Estimates, from a fitted model

Columns: ML-estimated enthalpy of formation ΔH_f [eV per atom]; ML-estimated melting point [kelvins]; ML-estimated bulk modulus [gigapascals]; ML-estimated Debye temperature θ_D [K]
Ni3WSe6 = -0.38 1151 51 220
LiFe₂ = 0.08 1099 83 390
YRu₂ = -0.26 2009 174 260
K₃AsSe₄ (I-42m, no. 121) = -0.94 836 16.5 160
Al₃ReO₈ = -2.74 1783 222 730
Mn₃Ga₄Te₂S₁₁ = -0.77 1123 35.0 250
Na4Cu3W2I2O10 = -1.69 1107 46.1 250
InSe2 (P-3m1) = -0.49 1021 33.4 180
MnFe₂ = -0.02 1635 135 440